Neural-network predictions for possibly hypothetical materials:

ML-r²SCAN predicts that a-SiO2/a-HfO2 (oxide layer: 50% P + 50% Ti) (remark: a learned potential made the glass; this method failed a lab check; the HfO2 is largely crystalline) has a threshold voltage shift ΔVth of -0.310 V.

ML-r²SCAN predicts that a-SiO2/a-HfO2 (oxide layer: 75% Tl + 25% Ti) (remark: a learned potential made the glass; this method failed a lab check; the HfO2 is largely crystalline) has a threshold voltage shift ΔVth of -0.995 V.

ML-r²SCAN gives a-SiO2/a-HfO2 (oxide layer: 50% Tb + 50% Sr) (remark: a learned potential made the glass; this method failed a lab check; the HfO2 is largely crystalline) a threshold voltage shift ΔVth of -0.844 V.

ML-r²SCAN gives a-SiO2/a-HfO2 (oxide layer: 50% Nb + 50% Te) (remark: a learned potential made the glass; this method failed a lab check; the HfO2 is largely crystalline) a threshold voltage shift ΔVth of -0.635 V.

ML-r²SCAN predicts that a-SiO2/a-HfO2 (oxide layer: 75% P + 25% Sn) (remark: a learned potential made the glass; this method failed a lab check; the HfO2 is largely crystalline) has a threshold voltage shift ΔVth of -0.425 V.

ML-r²SCAN gives a-SiO2/a-HfO2 (oxide layer: 75% Nb + 25% Zr) (remark: a learned potential made the glass; this method failed a lab check; the HfO2 is largely crystalline) a threshold voltage shift ΔVth of -0.163 V.

ML-r²SCAN gives a-SiO2/a-HfO2 (oxide layer: 50% Mg + 50% Tl) (remark: a learned potential made the glass; this method failed a lab check; the HfO2 is largely crystalline) a threshold voltage shift ΔVth of -0.831 V.

ML-r²SCAN predicts that a-SiO2/a-HfO2 (oxide layer: 75% Ag + 25% Ga) (remark: a learned potential made the glass; this method failed a lab check; the HfO2 is largely crystalline) has a threshold voltage shift ΔVth of -0.795 V.

ML-r²SCAN predicts that a-SiO2/a-HfO2 (oxide layer: 75% B + 25% Ho) (remark: a learned potential made the glass; this method failed a lab check; the HfO2 is largely crystalline) has a threshold voltage shift ΔVth of -0.215 V.

ML-r²SCAN predicts that a-SiO2/a-HfO2 (oxide layer: 50% Dy + 50% Zr) (remark: a learned potential made the glass; this method failed a lab check; the HfO2 is largely crystalline) has a threshold voltage shift ΔVth of -0.233 V.

ML-r²SCAN predicts that a-SiO2/a-HfO2 (oxide layer: 75% Dy + 25% Sm) (remark: a learned potential made the glass; this method failed a lab check; the HfO2 is largely crystalline) has a threshold voltage shift ΔVth of -0.415 V.

ML-r²SCAN gives a-SiO2/a-HfO2 (oxide layer: 50% In + 50% Pa) (remark: a learned potential made the glass; this method failed a lab check; the HfO2 is largely crystalline) a threshold voltage shift ΔVth of -0.138 V.

ML-r²SCAN predicts that a-SiO2/a-HfO2 (oxide layer: 75% Ac + 25% Zr) (remark: a learned potential made the glass; this method failed a lab check; the HfO2 is largely crystalline) has a threshold voltage shift ΔVth of -0.507 V.

ML-r²SCAN gives a-SiO2/a-HfO2 (oxide layer: 50% Lu + 50% Mo) (remark: a learned potential made the glass; this method failed a lab check; the HfO2 is largely crystalline) a threshold voltage shift ΔVth of -0.119 V.

ML-r²SCAN predicts that a stack with Tl oxide between amorphous SiO2 and amorphous HfO2 at a coverage of 3.6×10¹⁴ cations/cm² (remark: a learned potential made the glass; this method failed a lab check; the HfO2 is largely crystalline) has a threshold voltage shift ΔVth of -1.157 V.

ML-r²SCAN gives a-SiO2/a-HfO2 (oxide layer: 75% Nd + 25% Ti) (remark: a learned potential made the glass; this method failed a lab check; the HfO2 is largely crystalline) a threshold voltage shift ΔVth of -0.431 V.

ML-r²SCAN predicts that a-SiO2/a-HfO2 (oxide layer: 75% V + 25% Li) (remark: a learned potential made the glass; this method failed a lab check; the HfO2 is largely crystalline) has a threshold voltage shift ΔVth of -0.522 V.

ML-r²SCAN gives a-SiO2/a-HfO2 (oxide layer: 75% Ca + 25% W) (remark: a learned potential made the glass; this method failed a lab check; the HfO2 is largely crystalline) a threshold voltage shift ΔVth of -0.674 V.

ML-r²SCAN predicts that a-SiO2/a-HfO2 (oxide layer: 75% Li + 25% Y) (remark: a learned potential made the glass; this method failed a lab check; the HfO2 is largely crystalline) has a threshold voltage shift ΔVth of -0.757 V.

ML-r²SCAN predicts that a stack with U oxide between amorphous SiO2 and amorphous HfO2 at a coverage of 10.9×10¹⁴ cations/cm² (remark: a learned potential made the glass; this method failed a lab check; the HfO2 is largely crystalline) has a threshold voltage shift ΔVth of -0.257 V.

ML-r²SCAN predicts that amorphous SiO2/HfO2 with an oxide layer of Pa, at 3.6×10¹⁴ cations/cm² (remark: a learned potential made the glass; this method failed a lab check; the HfO2 is largely crystalline) has a threshold voltage shift ΔVth of -0.213 V.

ML-r²SCAN predicts that a-SiO2/a-HfO2 (oxide layer: 75% Rb + 25% V) (remark: a learned potential made the glass; this method failed a lab check; the HfO2 is largely crystalline) has a threshold voltage shift ΔVth of -1.610 V.

ML-r²SCAN gives a-SiO2/a-HfO2 (oxide layer: 50% Ce + 50% Po) (remark: a learned potential made the glass; this method failed a lab check; the HfO2 is largely crystalline) a threshold voltage shift ΔVth of -0.709 V.

ML-r²SCAN gives amorphous SiO2/HfO2 with an oxide layer of 50% Mn and 50% Nb (remark: a learned potential made the glass; this method failed a lab check; the HfO2 is largely crystalline) a threshold voltage shift ΔVth of -0.303 V.